Hf2ZrPt (space group P4/mmm) / ML-r2SCAN meta-GGA / reflectivity (550 nm): 62.5 %
Ti6SnHg2Sb9 (space group R32) / ML-r2SCAN+rVV10 / reflectivity (550 nm): 52.2 %